the BaTi₀.₇₅Ge₀.₂₅O₃/KTaO₃ heterojunction (substrate: PbHf₀.₇₅Sn₀.₂₅O₃(001)) was studied in an ML model of a dielectric-dependent hybrid with spin–orbit coupling (remark: this method failed a lab check), where its valence-band offset (first layer minus the second layer) equals 0.21 eV.
the P4₂/mnm IrO₂(100)/R3̄m LaCuO₂(011̄2) interface was studied in ML-r²SCAN+rVV10 with HSE06 band edges (remark: this method failed a lab check), where its n-type Schottky barrier height equals 2.47 eV.